Surrogate-model predictions

Task: estimate the ML-predicted r²SCAN+rVV10 result for tetragonal Bi2O2Se (103) covered by orthorhombic CrB (010) (remark: this method failed a lab check: work of separation).
Answer: work of separation per unit area 2.4 J/m²

Q: What does ML-predicted r²SCAN+rVV10 give for cubic Cs2PbCl6 (100) covered by cubic Al (100) (remark: this method failed a lab check: work of separation)?
A: The work of separation per unit area is 0.3 J/m².

Q: What does ML-predicted r²SCAN+rVV10 give for orthorhombic V2MoO8 (010) covered by cubic Ge (110)?
A: The work of separation per unit area is 1.3 J/m².

Q: What does ML-predicted r²SCAN+rVV10 give for cubic Mg2Si (110) covered by orthorhombic P (010)?
A: The work of separation per unit area is 0.8 J/m².